Fr3ScS3 [C2/m] was studied in ML-r²SCAN+rVV10, where its CBM effective mass equals 0.56 m₀.
Within ML-r²SCAN with HSE06 band edges, the Ge (111)/TiNi2Ga interface (remark: this method failed a lab check) is found to have an electron Schottky barrier of 0.44 eV.
ZrNCl monolayer supported on Sn (100) was studied in ML-r²SCAN+rVV10, where its rigid work of separation equals 0.29 J/m^2.
Within ML-r2SCAN meta-GGA, a-Si20.5La12.4Ti2.5O64.6 (remark: a learned potential made the glass) is found to have a low-frequency dielectric constant of 11.5.
Within ML-r²SCAN, quasi-harmonic to first order, C1 Hf1 In1 Zr1 [R3m] is found to have a direction-averaged linear expansion coefficient α_L(300 K) computed with the r2SCAN functional of 7.0 ×10⁻⁶ K⁻¹.
Within ML-r²SCAN+rVV10, Ni (001) on top of TaSi2 (10−11) (C40 structure) (remark: this method failed a lab check) is found to have a work of separation (WoS) of 4.45 J/m^2.
amorphous SiO2/HfO2 with an oxide layer of 50% Sr and 50% Zr was studied in ML-r2SCAN meta-GGA (remark: a learned potential made the glass; this method failed a lab check; the HfO2 is largely crystalline), where its threshold voltage shift equals -0.695 V.
Pd1 Ru3 Si1 V3 [F-43m] was studied in ML-r2SCAN meta-GGA, where its shear modulus G equals 85 GPa.
Within ML-r²SCAN+rVV10, K5 S6 V2 [C2/c] is found to have an estimated bandgap energy of 0.23 eV.
Within ML-r²SCAN+rVV10, the (100) facet of Ge2 Li3 Si1 [I41/a] is found to have a workfunction of 3.68 eV.
Within ML-r²SCAN+rVV10 with HSE06 band edges, Cs at the Ba position in Al1 Ba1 Ga1 Te4 [P4/nbm] (growth conditions giving the lowest defect formation energy) (remark: further charges may be stable) is found to have a defect formation energy at mid-gap of 0.51 eV.
Within ML-r²SCAN with HSE06 band edges, N on O's site in Sr6Pd5O15 [C2] (remark: further charges may be stable) is found to have an acceptor ionization energy (0/-) of 1.27 eV.
I4/mmm Na4OI2(001) on Fm-3m NaF(100) was studied in ML-r²SCAN+rVV10 with HSE06 band edges, where its VBM of Na4OI2 relative to NaF equals 3.56 eV.
Within ML-r2SCAN meta-GGA, Sc solute in Ni at 650 K is found to have a free energy of grain boundary segregation of -0.93 eV.
amorphous Hf46Y40Sc7Si7 oxide was studied in ML-r²SCAN+rVV10 (remark: a learned potential made the glass), where its elastic modulus (E) equals 128 GPa.
Si at the N position in Ga3 N3 O1 Zn1 [P1] was studied in ML-HSE06 hybrid DFT (remark: further charges may be stable), where its acceptor ionization energy (0/-) equals 1.75 eV.
Within ML-r2SCAN meta-GGA, Mn at infinite dilution in Ca [I-43m] is found to have a ΔH_sol (elemental solute reference) of 0.65 eV.
the Ge/InP heterojunction grown on InP(110) was studied in ML-HSE06+SOC (remark: this method failed a lab check), where its VBM of Ge relative to InP equals 1.05 eV.
Within ML-r2SCAN meta-GGA, the Ti–W antisite pair in N10 Ti2 W7 [P4/mmm] (charge: 0) is found to have a site-exchange energy for two neighboring atoms of -0.28 eV.
Within ML-r2SCAN meta-GGA, the Pb–Ti antisite pair in O8 Pb3 Ti1 [Immm] (charge: 0) is found to have a site-exchange energy for two neighboring atoms of 0.03 eV.
Within ML-r2SCAN meta-GGA, TiPd6Sb [P4/mmm] is found to have a plasma energy of 3.09 eV.
I3 O9 Y1 [P21/c] was studied in ML-HSE06 hybrid DFT, where its estimated bandgap energy equals 5.07 eV.
Os (0001) on top of VSi2 (11−21) (C40 structure) was studied in ML-r²SCAN+rVV10 (remark: this method failed a lab check), where its work of separation (WoS) equals 4.76 J/m^2.
Within ML-r²SCAN+rVV10, a Si (110)/Bi2Se3 (0001) stack (remark: this method failed a lab check) is found to have a work of interfacial separation of 0.91 J/m^2.
Within ML-HSE06 hybrid DFT, the (010) surface of Fe2O2(O2) [C2/m] (from the bulk band edges) is found to have a valence band maximum below the vacuum level of 8.09 eV.
Cr1 Fe2 O12 V3 [P-1] was studied in ML-r²SCAN+U and HSE06, where its static ε_r equals 13.5.
Al3 Ge1 In3 Pd5 Sr4 [P-6] was studied in ML-r2SCAN meta-GGA, where its estimated bandgap energy equals 0.00 eV.
Within ML-r²SCAN+rVV10, As1 S2 Tm3 [Immm] is found to have an enthalpy of formation of -2.15 eV/atom.
B2 In1 Ni1 O6 [P-1] was studied in ML-r²SCAN+U (remark: without LO-TO splitting), where its highest Γ-point phonon frequency equals 1276 1/cm.
Within an ML model of the study of a defect (r²SCAN, against HSE06's band edges, with one trapped carrier's self-interaction removed), a Sr vacancy defect in In2 O4 Sr1 [Pnma] (remark: further charges may be stable) is found to have a formation energy of the defect with the Fermi level at mid-gap, under growth conditions that favour it of 1.83 eV.
Within ML-r²SCAN+U, the (100) facet of B4 O12 Th3 [I-43d] is found to have a γ_surf of 0.89 J/m^2.
the CdSe (000-1)/VSn2 interface was studied in ML-r2SCAN meta-GGA, where its interface energy per unit area equals 0.40 J/m^2.